According to ML-r²SCAN, tetragonal Y4SnSeP2 (space group I-4m2, no. 119) has an interband ε_2 at 0.75 eV of 16.4.

According to ML-r²SCAN, tetragonal Y4RuIr3 (space group I4/mmm, no. 139) has an interband ε_2 at 0.75 eV of 58.

According to ML-r²SCAN, orthorhombic LaSrAgAl3 (space group Fmmm, no. 69) has an interband ε_2 at 0.75 eV of 36.4.

At the ML-r²SCAN level, rhombohedral V2GaC (space group R3m, no. 160) shows an interband ε_2 at 0.75 eV of 27.0.

According to ML-r²SCAN, orthorhombic Li10Ga3Ge2Bi2Pt3 (space group Cmm2, no. 35) has an interband ε_2 at 0.75 eV of 33.3.

At the ML-r²SCAN level, tetragonal CaCuIn2 (space group P4/mmm, no. 123) shows an interband ε_2 at 0.75 eV of 35.7.

According to ML-r²SCAN, tetragonal SrAl2Si2 (space group I4/mmm, no. 139) has an interband ε_2 at 0.75 eV of 6.0.

At the ML-r²SCAN level, tetragonal Cd9Si4Ge3Rh4Au12 (space group I4/mmm, no. 139) shows an interband ε_2 at 0.75 eV of 54.